Formula  Symmetry  Theory  Electron effective mass m* [m_e]
Ca$_3$Fe$_2$Te$_2$O$_{12}$  Pm, monoclinic  ML-r²SCAN+U  3.2
Ba3Ga2Se6  C2/m  ML-r²SCAN+rVV10  0.55
ordered Ge$_{0.25}$Si$_{0.75}$S$_2$  P-4, tetragonal  ML-r²SCAN+rVV10  0.75
La$_4$Bi$_2$S$_9$  Pnma, orthorhombic  ML-r²SCAN+rVV10  0.76
K2BiSb3Te5S5  P2  ML-r²SCAN+rVV10  0.46
VIF  P2$_1$/m, monoclinic  ML-r²SCAN+U+rVV10  2.8
C6H8ClLiN2  C2/c  ML-r²SCAN+rVV10  4.8
Li$_{12}$Ta$_2$NbCo$_3$O$_{18}$  P-1, triclinic  ML-r²SCAN+U  4.1
CaV$_2$PbS$_2$F$_2$  C2/c, monoclinic  ML-r²SCAN  1.20
Lu2TiO5  Pnma  ML-r²SCAN+U  3.0
SrSnS$_3$  R-3, rhombohedral  ML-r²SCAN  0.63
AlIn$_2$Fe$_3$Ge$_6$O$_{21}$  C2/c, monoclinic  ML-r²SCAN+U  24.4
TlSc(NO$_3$)$_2$  C2/c, monoclinic  ML-r²SCAN  3.4
Pr$_6$MoO$_{12}$  R-3, rhombohedral  ML-r²SCAN  10.3
Na$_2$Li$_2$MnCuS$_2$O$_2$  C2/m, monoclinic  ML-r²SCAN  1.97
CaMgHf2O6  I-42d, no. 122  ML-r²SCAN  0.91
RbHTe  Pbca  ML-r²SCAN  0.53
Ce$_4$Si$_3$S$_{12}$  R3c, rhombohedral  ML-r²SCAN  36
NaLa$_2$GaS$_5$  Cmc2$_1$, orthorhombic  ML-r²SCAN+rVV10  0.56
Na$_6$Co$_2$Ni$_2$O$_9$  C2/m, monoclinic  ML-r²SCAN+U  3.7
AgBa$_2$GaS$_4$  P2$_1$/m, monoclinic  ML-r²SCAN+rVV10  0.46
AgGaSnSe$_4$  I-4, tetragonal  ML-r²SCAN+rVV10  0.176
Ac$_2$GeCl$_2$  P-3m1, trigonal  ML-r²SCAN+rVV10  0.38
Na$_2$Mo$_2$S$_3$  P-1, triclinic  ML-r²SCAN+rVV10  1.37